glassy SiBN:H (21 at.% Si, 35 at.% B, 35 at.% N and 9 at.% H, density 2.636 g/cm³)
functional: ML-DFT-r2SCAN
remark: a learned potential made the glass
zero-frequency dielectric constant: 11

amorphous Hf29Al28Mo25B18 oxide
functional: ML-DFT-r2SCAN
remark: a learned potential made the glass
zero-frequency dielectric constant: 11